Estimates from a network trained on simulations for real and hypothetical materials (not first-principles results)

With ML-r²SCAN+rVV10, we obtain for monolayer SnSe2 on Sb(0001) an unrelaxed work of separation W$_{sep}$ of 0.30 J m⁻².
With ML-r²SCAN+rVV10, we obtain for monolayer MoSSe (S side down) on Cd(10-10) an unrelaxed work of separation W$_{sep}$ of 0.47 J m⁻².
With ML-r²SCAN+rVV10, we obtain for monolayer MoSSe (S side down) on Cu3Au(111) an unrelaxed work of separation W$_{sep}$ of 0.85 J m⁻².
Calculations on ML InSe/Ir(110) with ML-r²SCAN+rVV10 yield an unrelaxed work of separation W$_{sep}$ of 2.06 J m⁻².
Calculations on ML GeS/HfTe$_{2}$ with ML-r²SCAN+rVV10 yield an unrelaxed work of separation W$_{sep}$ of 0.27 J m⁻².
With ML-r²SCAN+rVV10, we obtain for ML arsenene/MoSi$_{2}$(110) an unrelaxed work of separation W$_{sep}$ of 1.36 J m⁻².
With ML-r²SCAN+rVV10, we obtain for ML Bi$_{2}$Se$_{3}$/ZrSiS an unrelaxed work of separation W$_{sep}$ of 0.30 J m⁻².
With ML-r²SCAN+rVV10, we obtain for ML GeS/AuAl$_{2}$(111) an unrelaxed work of separation W$_{sep}$ of 1.24 J m⁻².
With ML-r²SCAN+rVV10, we obtain for ML WSSe (S side down)/graphite an unrelaxed work of separation W$_{sep}$ of 0.33 J m⁻².
Calculations on monolayer GaSe on Mo(100) with ML-r²SCAN+rVV10 yield an unrelaxed work of separation W$_{sep}$ of 4.06 J m⁻².
Calculations on ML SnO/CuZn(110) with ML-r²SCAN+rVV10 yield an unrelaxed work of separation W$_{sep}$ of 0.91 J m⁻².
With ML-r²SCAN+rVV10, we obtain for ML ZrSe$_{2}$/ZrSiTe an unrelaxed work of separation W$_{sep}$ of 0.27 J m⁻².
Calculations on ML HfSe$_{2}$/Sc(10-10) with ML-r²SCAN+rVV10 yield an unrelaxed work of separation W$_{sep}$ of 2.23 J m⁻².
Calculations on ML BiOI/Ti$_{2}$CCl$_{2}$ with ML-r²SCAN+rVV10 yield an unrelaxed work of separation W$_{sep}$ of 0.23 J m⁻².
Calculations on ML PdS$_{2}$/Rh(100) with ML-r²SCAN+rVV10 yield an unrelaxed work of separation W$_{sep}$ of 2.53 J m⁻².